Neural-network predictions for materials that may not exist (not calculations)

At the ML-r²SCAN, quasi-harmonic to first order level, Th5CoSb3 (P63/mcm) shows an average linear CTE at 300 K (r2SCAN) of 10.0 10⁻⁶/K.
At the ML-r²SCAN, quasi-harmonic to first order level, ReH7C2O5 (P-1) shows an average linear CTE at 300 K (r2SCAN) of 25.4 10⁻⁶/K.
According to ML-r²SCAN, quasi-harmonic to first order, Y3FeO6 (R-3) has an average linear CTE at 300 K (r2SCAN) of 7.6 10⁻⁶/K.
At the ML-r²SCAN level, CaSi2O5 (C2) shows an orientation-averaged linear expansion coefficient α(300 K) of 7.7 10⁻⁶/K.